Estimates, from a fitted model

Table. ML-estimated electron effective mass m_e* [m₀].
Yb2BaS4 = 2.1
Bi0.9Sn0.1Se = 0.16
MgCd3Te4 = 0.13
ZnHf2Ho6S14 = 1.0
YKO2 = 0.71
Cd1.45Er0.022In1.078Sn0.45O4 = 0.20
Cd1.363Mg0.087In1.1Sn0.45O4 = 0.20
AlCa3As3 = 0.48
ScTeBr = 0.9
Ag2CuI4 = 0.55
N0.95C0.05 (No. 166) = 3.1
ScGaZn2O5 = 0.37
Zn2Ge = 0.14
BCoCu3O6 = 4.9
Mn0.81Sn0.19Se = 0.9
SbI = 0.22
SmGaAs2 = 0.18
Al2Ba3P4 = 0.8
MgGeP2 = 0.37
Ni2.4Co0.6O4 = 1.2
AlInO4Zn = 0.30
Mg1.96Co0.04Ge = 0.32